VRhSn (F-43m), vanadium diffusion via vacancies, ion charge: 2, path: the easiest by ML-HSE06 on a learned potential's paths → diffusion energy barrier 1.61 eV
Ta18MnV3ZnMo15 (Amm2), molybdenum diffusion via vacancies, path: the easiest by ML-r2SCAN on a learned potential's paths → diffusion energy barrier 2.14 eV
ZnRh2SiS6 (R-3m), zinc diffusion via vacancies, ion charge: 2, path: the easiest by ML-r2SCAN+rVV10 on a learned potential's paths → diffusion energy barrier 1.01 eV
Pd2GeAs (Pmc21), interstitial arsenic diffusion, path: the easiest by ML-r2SCAN on a learned potential's paths → diffusion energy barrier 0.41 eV
PtTi4O10 (I41/a), O migration by the vacancy mechanism, charge: -2, path: the easiest by ML-r2SCAN on a learned potential's paths → diffusion energy barrier 0.92 eV
BaCoSi2 (Pmmn), Ba migration by the vacancy mechanism, path: the easiest by ML-r2SCAN+rVV10 on a learned potential's paths → diffusion energy barrier 0.92 eV
NbTe2 (P6222), interstitial tellurium diffusion, path: the easiest by ML-r2SCAN on a learned potential's paths → diffusion energy barrier 0.16 eV
CH4 (I-42m), C migration by the vacancy mechanism, path: the easiest by ML-r2SCAN on a learned potential's paths → diffusion energy barrier 1.04 eV
C9H4Cl3IO (P-1), interstitial chlorine diffusion, ion charge: 3, path: the easiest by ML-r2SCAN on a learned potential's paths → diffusion energy barrier 0.57 eV
Gd3TcO7 (P3121), oxygen diffusion via vacancies, ion charge: -2, path: the easiest by ML-r2SCAN on a learned potential's paths → diffusion energy barrier 0.54 eV
La2O3 (P-421c), oxygen diffusion via vacancies, ion charge: -2, path: the easiest by ML-HSE06 on a learned potential's paths → diffusion energy barrier 0.45 eV
AgCoO2 (P63/mmc), cobalt diffusion via vacancies, ion charge: 3, path: the easiest by ML-r2SCAN on a learned potential's paths → diffusion energy barrier 2.25 eV
NiRu11O48 (P1), Ru migration by the vacancy mechanism, charge: 3, path: the easiest by ML-r2SCAN on a learned potential's paths → diffusion energy barrier 1.88 eV
ZnTa2O6 (Pnma), Zn migration by the vacancy mechanism, charge: 2, path: the easiest by ML-HSE06 on a learned potential's paths → diffusion energy barrier 1.59 eV
Sr5Sb3Cl (I4/mcm), chlorine diffusion via vacancies, ion charge: -1, path: the easiest by ML-r2SCAN+rVV10 on a learned potential's paths → diffusion energy barrier 1.99 eV
HRuSe4 (P2/c), selenium diffusion via vacancies, ion charge: -2, path: the easiest by ML-r2SCAN on a learned potential's paths → diffusion energy barrier 0.93 eV
HgZn7Se8 (F-43m), Zn migration by the vacancy mechanism, charge: 2, path: the easiest by ML-HSE06 on a learned potential's paths → diffusion energy barrier 1.27 eV
RuO2 (P42/mnm), O migration by the vacancy mechanism, path: the easiest by ML-r2SCAN on a learned potential's paths → diffusion energy barrier 1.85 eV
Lu6Ge4O17 (P2/c), lutetium diffusion via vacancies, ion charge: 3, path: the easiest by ML-HSE06 on a learned potential's paths → diffusion energy barrier 1.75 eV
Mg6N3I2Br (P-3m1), bromine diffusion via vacancies, ion charge: 3, path: the easiest by ML-HSE06 on a learned potential's paths → diffusion energy barrier 1.49 eV
Li8DyCo7Pb8O32 (Imma), interstitial lead diffusion, ion charge: 1, path: the easiest by ML-r2SCAN on a learned potential's paths → diffusion energy barrier 0.70 eV
TaN (I41md), interstitial tantalum diffusion, ion charge: 3, path: the easiest by ML-HSE06 on a learned potential's paths → diffusion energy barrier 1.23 eV
CsErSe2 (P63/mmc), interstitial cesium diffusion, ion charge: 1, path: the easiest by ML-r2SCAN+rVV10 on a learned potential's paths → diffusion energy barrier 0.16 eV
SrGeOS2 (P212121), interstitial sulfur diffusion, ion charge: 2, path: the easiest by ML-r2SCAN on a learned potential's paths → diffusion energy barrier 0.47 eV